Approximate values from a learned model (not simulated directly):

[ML-HSE06 on a learned potential's paths] K4CaZnBi4O18 in P2/c, V_Ca migration, ion charge: 3, path: the easiest: migration barrier = 1.8 eV